# Output of a DFT surrogate for known or invented materials

We ran ML-r2SCAN+rVV10 on monoclinic C14H13N3O4S in No. 9 and found that its electron effective mass m* is 9.6 m_e.
We ran ML-r2SCAN+rVV10 on orthorhombic AsH2NaSe2 in No. 29 and found that its electron effective mass m* is 0.76 m_e.